# Estimates from a network trained on simulations for possibly hypothetical materials (not simulated directly)

With ML-r2SCAN+rVV10, we obtain for Cs6CoS4 (space group P63mc) a bulk modulus (K) of 20 GPa.

Calculations on BaCa4Au2O8 (space group I4/mmm, tetragonal) with ML-r2SCAN yield a predicted E_g (with SOC) of 1.63 eV.

With ML-r2SCAN+rVV10, we obtain for Mo(110) on an YF3(010) (β-YF3 type) substrate (remark: this method failed a lab check) a min(W_sep, 2γ_metal) of 0.63 J/m2.

With ML-r2SCAN, we obtain for Ag4Sb (space group I4/m) a 33 component of the elastic stiffness tensor in Voigt notation of 108 GPa.

Calculations on Ga12PtMg3 (space group P4/mmm) with ML-r2SCAN yield an E_form (SOC) of -0.05 eV atom⁻¹.

With ML-GW (G0W0 from r2SCAN), we obtain for Ba5OS4 (space group I4, tetragonal) a predicted direct band gap of 3.95 eV.

Calculations on F on the S site in Bi2AsS2 (space group C2/m, monoclinic) with ML-r2SCAN+rVV10 with HSE06 band edges (remark: further charges may be stable) yield a (+/0) thermodynamic transition level below the conduction band edge of 0.00 eV.

With ML-r2SCAN, we obtain for Ti2InRuSn2 (space group I-42d, tetragonal) a lattice vibrational free energy at 200 K of 5.7 meV/atom.

Calculations on HfCo2Ni6Pd19Ag6Au2 (space group P-3m1, trigonal) with ML-r2SCAN yield a spin polarization ratio at the Fermi energy (absolute value) of 37.1 %.

With ML-r2SCAN+rVV10, we obtain for Ce6SnS5 (space group C2/m, monoclinic) a bulk modulus (K) of 69 GPa.

Calculations on K2Cu2GeTe4 (space group P2/c, monoclinic) with ML-r2SCAN yield a hole polaron coupling constant (Froehlich alpha) of 1.07.

Calculations on Cr3Ge6Rh2 (space group P-1) with ML-r2SCAN yield a D(E_F) of 0.327 per eV per atom.